## Th2TaBi3Sb3(0001) surface (space group P3m1, no. 156)
ML-DFT (r2SCAN) results
surface energy per unit area: 0.4 J/m^2

## a-SiO2/a-HfO2 heterostructure with a ternary oxide interlayer of 75 cation% Cs and 25 cation% C
ML-DFT (r2SCAN) results
remark: a learned potential made the glass; this method failed a lab check; the HfO2 is largely crystalline
change in threshold voltage: -1.97 V

## Cu(111)/La2SiO5(010)
ML-r2SCAN+rVV10 with HSE06 band edges results
remark: this method failed a lab check
Schottky barrier Φn: 2.7 eV

## In0.6875Al0.3125As0.1875P0.8125/In0.1875Al0.8125As0.8125Sb0.1875 on InP(001)
ML-HSE06+SOC results
remark: this method failed a lab check
CBO (In0.1875Al0.8125As0.8125Sb0.1875 − In0.6875Al0.3125As0.1875P0.8125): 0.3 eV

## thallium oxychloride (TlOCl) (space group C2/m, no. 12), Mg-for-Tl substitution (Mg_Tl), in the growth that favours it most
ML-r2SCAN+rVV10 with HSE06 band edges results
remark: further charges may be stable
formation energy ΔEf with the Fermi level at the center of the bandgap: 1.9 eV

## a-HfSiO4/crystalline Ru3Al interface
ML-DFT (r2SCAN) results
remark: a learned potential made the glass
work of separation with slabs frozen at the interface geometry: 1.1 J/m^2

## single-layer antimonene/Re(10-10) interface
ML-r2SCAN+rVV10 with HSE06 band edges results
remark: this method failed a lab check
Schottky barrier Φn: 1.0 eV

## NiGe(011)/KMgH3(100)
ML-r2SCAN+rVV10 results
remark: this method failed a lab check
ideal work of separation (W_sep): 0.9 J/m^2

## Cs4PtAs2 (space group R-3m)
ML-r2SCAN+rVV10 results
estimated Eg: 0.5 eV

## AlP/SiGe (37.5% Ge), pseudomorphic on GaAs(110)
ML-HSE06+SOC results
remark: this method failed a lab check
VBO (AlP − Si0.625Ge0.375): -1.1 eV

## Sr2Mo2O5N (space group Pmmm, no. 47)
ML-r2SCAN+U+rVV10 results
B0: 191 GPa

## InGaAs (43.75% In)/In0.4375Al0.1875Ga0.375As0.875P0.125, pseudomorphic on ZnSe0.9375Te0.0625(001)
ML-HSE06+SOC results
remark: this method failed a lab check
VBO (In0.4375Ga0.5625As − In0.4375Al0.1875Ga0.375As0.875P0.125): 0.2 eV